Surrogate-model predictions

ML-r²SCAN+rVV10 gives P-6m2 WC(11-20) on Pm-3m CoAl(110) a work of separation of 4.19 J/m².
ML-r²SCAN+rVV10 predicts that Au(111)/WC-terminated W$_2$C(110) (ζ-Fe2N structure) (remark: this method has passed no lab check, and failed one on pairs that react) has a work of separation of 2.79 J/m².
ML-r²SCAN+rVV10 predicts that the hexagonal Ti(0001)/rhombohedral Ni$_3$Se$_2$(10$\bar{1}$1) interface has a work of separation of 3.41 J/m².
ML-r²SCAN+rVV10 predicts that the kagome CoSn(10$\bar{1}$0)/antifluorite Rh$_2$P(111) interface has a work of separation of 2.75 J/m².
ML-r²SCAN+rVV10 predicts that Pm-3m VTc(111) on Fm-3m HfB12(100) has a work of separation of 5.21 J/m².
ML-r²SCAN+rVV10 gives the cubic HfN(100)/tetragonal ZrSiSe(001) interface a work of separation of 1.32 J/m².
ML-r²SCAN+rVV10 predicts that C2/c GdNbO4(110) on Pnma SrCaGe(101) has a work of separation of 1.71 J/m².
ML-r²SCAN+rVV10 gives the hexagonal TaS$_2$(0001)/rhombohedral MoS$_2$(0001) interface (remark: this method failed a lab check: work of separation) a work of separation of 0.39 J/m².
ML-r²SCAN+rVV10 predicts that the hexagonal CdSe(0001)A/rhombohedral Ge$_4$As$_2$Te$_7$(0001) interface has a work of separation of 0.25 J/m².
ML-r²SCAN+rVV10 gives the cubic CoGa(110)/L-Mg$_2$NF(101) interface (remark: this method failed a lab check: work of separation) a work of separation of 0.92 J/m².
ML-r²SCAN+rVV10 gives P4/mmm TiAlN2(001) [rock salt (100)] on P-4m2 InGaAs2(100) [zincblende (110)] (remark: this method failed a lab check: work of separation) a work of separation of 1.42 J/m².
ML-r²SCAN+rVV10 predicts that Immm V3B4(001) on P63/mmc LiO(10-10) (remark: this method failed a lab check: work of separation) has a work of separation of 5.03 J/m².